Neural-network predictions for known or invented materials.

Formula; Space group; Theory; Result
Cs9Na2H6Au3I3Br5; C2/m, monoclinic; ML-r2SCAN+rVV10; hole eff. mass 4.1 mₑ
K3PdO2; Pnnm, orthorhombic; ML-r2SCAN+rVV10; hole eff. mass 15.9 mₑ
Na3Ta3O6(BO3)2; P-62m, hexagonal; ML-DFT (r2SCAN); hole eff. mass 4.7 mₑ
PrBi2O4Br; P4/mmm, tetragonal; ML-DFT (r2SCAN); hole eff. mass 1.09 mₑ
RaSrCaSeO6; F-43m, cubic; ML-DFT (r2SCAN); hole eff. mass 2.61 mₑ
K3BiTe3; P213, cubic; ML-r2SCAN+rVV10; hole eff. mass 5.0 mₑ
ordered MgTe0.5S0.5; P-4m2, tetragonal; ML-r2SCAN+rVV10, averaged at 300 K; average hole effective mass 0.90 mₑ
C8H10N4Se2; C2/c, monoclinic; ML-r2SCAN+rVV10; hole eff. mass 3.7 mₑ
C5H5BIF4Cl; C2/c; ML-r2SCAN+rVV10; hole eff. mass 4.7 mₑ
Al3V2PO12; C2, monoclinic; ML-DFT (r2SCAN); hole eff. mass 6.3 mₑ
Ru3Al2Si3; P-4n2, tetragonal; ML-DFT (r2SCAN); hole eff. mass 0.37 mₑ
Sr2Li3MgH18Ir2Au; F-43m; ML-DFT (r2SCAN); hole eff. mass 6.8 mₑ